Estimated by a model fitted to DFT

ML-estimated HSE06 gives Fe at a site normally held by Cu and a single Cr interstitial side by side in cuprite (Cu2O) (remark: shallow levels aren't counted) a E(+1/0) − E_VBM of 1.6 eV.

estimated HSE06 predicts that a nearest-neighbor pair of a vacant Sc site and substitutional Nb on the Sc sublattice in bixbyite Sc2O3 (remark: shallow levels aren't counted) has a transition level above valence band (-2/-3) of 5.11 eV.

ML-HSE06 predicts that a nearest-neighbor pair of a Ga_P substitution and As on the In site in zinc-blende InP (F-43m) (remark: shallow levels aren't counted) has a transition level above valence band (+2/+1) of 0.25 eV.

ML-estimated HSE06 predicts that the H_i defect paired with one W atom in place of a host Al atom at nearest-neighbour distance in θ-Al2O3 (C2/m) (remark: shallow levels aren't counted) has a thermodynamic +4/+3 level above the valence band of 1.4 eV.

ML-HSE06 gives the Li-on-C substitution in the first coordination shell of Cl substituting for C in 4H-SiC (remark: shallow levels aren't counted) a position of the +3/+2 level above the VBM of 0.25 eV.

estimated HSE06 predicts that Li on Hf's site next to Mg on Hf's site in monoclinic HfO2 (remark: shallow levels aren't counted) has a -1/-3 level, VBM-referenced of 1.72 eV.

ML-HSE06 gives Hf on the Mo sublattice and an empty Mo lattice site side by side in molybdenite (MoS2) (P63/mmc) (remark: shallow levels aren't counted) a transition level above valence band (-1/-2) of 0.58 eV.

ML-estimated HSE06 predicts that a single Fe atom replacing Al and B on the Al sublattice on neighbouring sites in wurtzite AlN (P63mc) (remark: shallow levels aren't counted) has a transition level for +1/0 relative to the VBM of 0.71 eV.